Estimated by a model fitted to DFT

* sphalerite ZnTe, Na interstitial and a single Nb atom replacing Zn on neighbouring sites: ML-HSE06 pair binding energy (Nb_Zn(-1) + Na_i(+1) → Nb_Zn–Na_i(0)) 0.56 eV
* zinc-blende GaP, nearest-neighbor pair of substitutional zirconium on the gallium sublattice and tellurium in place of one phosphorus atom: estimated HSE06 binding energy (positive if they attract) (Te_P(+1) + Zr_Ga(0) → Te_P–Zr_Ga(+1)) 0.24 eV
* zinc-blende InP [F-43m], H_i interstitial beside interstitial Cu: estimated HSE06 association energy for Cu_i(+1) + H_i(+1) → Cu_i–H_i(+2) -0.18 eV
* alpha-Al2O3 [R-3c], single Ba atom replacing Al directly beside substitutional Ca on the Al site: estimated HSE06 binding energy evaluated at the conduction band's bottom -0.13 eV